# Surrogate-model predictions for materials that may not exist

With ML-r²SCAN, we obtain for Hf8MgAl3Co13 [I-43m] a plasma frequency of 2.48 eV.

With ML-r2SCAN+rVV10, from the Fermi surface, we obtain for monoclinic Ir1 Se4 Zr2 [P2/m] a mean plasma frequency of 3.15 eV.

Calculations on MnTe2 [Cmce] with ML-r2SCAN+rVV10 yield a plasma frequency of 2.99 eV.

Calculations on orthorhombic Ag10 Pd5 Sr3 Ti2 [Immm] with ML-r²SCAN yield a plasma frequency of 2.98 eV.

Calculations on cubic Mg2 Pd4 Si3 Te2 Ti1 [Fm-3m] with ML-r²SCAN yield a plasma frequency of 2.59 eV.

Calculations on Sr2LaO3 [P4/nmm] with ML-r²SCAN yield a plasma frequency of 3.22 eV.

Calculations on tetragonal Ge2 Li2 Th1 [P4/nmm] with ML-r²SCAN yield a plasma frequency of 3.34 eV.

Calculations on tetragonal Al1 Ni6 Pt1 Si1 Zn3 [I4/mmm] with ML-r²SCAN yield a plasma frequency of 5.12 eV.